Properties predicted by machine learning for known or invented materials.

SrMg(PO4)F (C2/c) by ML-r2SCAN (remark: without LO-TO splitting) -> highest-frequency Γ mode without LO–TO splitting 1070 cm-1
Nb₂SeS₂ (P2/m) by ML-r2SCAN+rVV10 (remark: without LO-TO splitting) -> highest-frequency Γ mode without LO–TO splitting 381 cm-1
PtSc₂BaO₅ (P4/mbm) by ML-r2SCAN (remark: without LO-TO splitting) -> highest-frequency Γ mode without LO–TO splitting 749 cm-1
Ta₂YCe₂N₇ (C2/c) by ML-r2SCAN (remark: without LO-TO splitting) -> highest-frequency Γ mode without LO–TO splitting 806 cm-1
AlAgFr₂F₆ (Fm-3m) by ML-r2SCAN (remark: without LO-TO splitting) -> highest-frequency Γ mode without LO–TO splitting 570 cm-1
LuNaGeO₄ (Pnma) by ML-r2SCAN (remark: without LO-TO splitting) -> highest-frequency Γ mode without LO–TO splitting 837 cm-1
HgLu₂SiO₆ (P2₁/c) by ML-r2SCAN+rVV10 (remark: without LO-TO splitting) -> highest-frequency Γ mode without LO–TO splitting 811 cm-1
Sc2SbS5 (C2) by ML-r2SCAN+rVV10 (remark: without LO-TO splitting) -> highest-frequency Γ mode without LO–TO splitting 358 cm-1
SnBe₂SiAs₄ (I-4) by ML-r2SCAN (remark: without LO-TO splitting) -> highest-frequency Γ mode without LO–TO splitting 548 cm-1
NbRhSn (F-43m) by ML-r2SCAN (remark: without LO-TO splitting) -> highest-frequency Γ mode without LO–TO splitting 216 cm-1
Rh₂Si (P-3m1) by ML-r2SCAN (remark: without LO-TO splitting) -> highest-frequency Γ mode without LO–TO splitting 336 cm-1
Mg2CuGe4 (Cmcm) by ML-r2SCAN (remark: without LO-TO splitting) -> highest-frequency Γ mode without LO–TO splitting 273 cm-1
NiAs2O6 (P-31m) by ML-r2SCAN+U (remark: without LO-TO splitting) -> highest-frequency Γ mode without LO–TO splitting 754 cm-1
VCrON (I4/mmm) by ML-r2SCAN (remark: without LO-TO splitting) -> highest-frequency Γ mode without LO–TO splitting 624 cm-1
Zn₂Sb₂S₅ (P2₁) by ML-r2SCAN (remark: without LO-TO splitting) -> highest-frequency Γ mode without LO–TO splitting 358 cm-1
V₃BaO₈ (P2₁/m) by ML-PBEsol+U (remark: without LO-TO splitting) -> highest-frequency Γ mode without LO–TO splitting 992 cm-1